Surrogate-model predictions

| crystal | symmetry | system | method | remark | result |
|---|---|---|---|---|---|
| monoclinic HfO2 | P21/c | beryllium replacing a hafnium atom next to a sulfur atom occupying an oxygen site | ML-HSE06 | shallow levels aren't counted | location of ε(+4/+2) above the valence band edge 1.58 eV |
| zinc-blende SiC | - | complex of H in place of one Si atom and substitutional N on the Si sublattice | ML-HSE06 | shallow levels aren't counted | depth of the +1/0 level below the CBM 2.21 eV |
| α-Al2O3 | - | Be_i-Ni_i pair | ML-HSE06 | - | equilibrium binding energy at the valence band's top -2.03 eV |